ML estimates for real and hypothetical materials (not first-principles results).

Y2AuAg (Amm2) by ML-r²SCAN -> G 22.5 GPa